These calculated values have been blurred a little, so none is exact.

Within the approximate r²SCAN (Ansatz, on VASP's structure, cells: 4, spin orbit: False) approximation, the segregation energy ΔE_seg vs. bulk for sample 2 of the contact of amorphous Zr0.50Si0.50 on silicon with Si replaced by Sn at plane 4, site 1 (4 Si neighbours) takes the value about -2.53 eV.
The approximate r2SCAN meta-GGA pair binding energy (Ca_Ga (q = 0) + Zr_Ga (q = +1) → (Ca_Ga-Zr_Ga) (q = +1), energy released on pairing) for calcium on the gallium site next to zirconium on the gallium site in beta-gallium sesquioxide (C2/m) is about 0.22 eV.
For the ΔEm ([0 0 1] direction) for carbon hopping between interstitial positions in zirconium(IV) silicate (I41/amd, zircon-type, q = +4), the approximate HSE06 hybrid DFT value is 2.09 eV.
With exchange and correlation described by approximate r²SCAN+rVV10 with HSE06 band edges, the conduction band offset Ec(LaOCl) − Ec(HfSeS) for LaOCl on HfSeS is 2.45 eV.
